Surrogate-model predictions

| crystal | symmetry | case | theory | result |
|---|---|---|---|---|
| monoclinic hafnium(IV) oxide | - | (Re(Hf)–Hf(i)) defect complex | ML-predicted HSE06 | binding energy (positive if bound) for Re(Hf)′ + Hf(i)^{×} ⇌ (Re(Hf)-Hf(i))′ 2.76 eV |
| gallium(III) antimonide (GaSb) | - | Vac(Ga)-mediated Ca(Ga) diffusion, q=+2 | ML-estimated HSE06 | migration barrier 1.79 eV |
| monoclinic ZrO2 | P21/c | Ga on Zr's site next to Zr on O's site | ML-predicted HSE06 | binding energy (positive if bound) for EF at the CBM 1.75 eV |
| low quartz (silicon(IV) oxide) | - | (Sc(Si)–Na(i)) defect complex | ML-HSE06 | binding energy (positive if bound) for EF at the CBM 0.07 eV |
| indium gallium zinc oxide (InGaZnO4) | No. 10 | (N(O)–Ti(Ga)) defect complex, ordered alloy | surrogate HSE06 | binding energy (positive if bound) for EF at midgap 0.01 eV |
| cubic Y2O3 | Ia-3 | La on Y's site next to Mg on Y's site | ML-estimated HSE06 | binding energy (positive if bound) for EF at midgap 0.17 eV |
| zinc-blende SiGe | - | (Hf(Si)–Mn(i)) defect complex, ordered alloy | ML-predicted HSE06 | binding energy (positive if bound) for neutral pair from neutral constituents 0.33 eV |
| diamond cubic Si | Fd-3m | Mg on Si's site next to interstitial C | ML-HSE06 | binding energy (positive if bound) for Mg(Si)^{×} + C(i)^{•} ⇌ (Mg(Si)-C(i))^{•} 2.03 eV |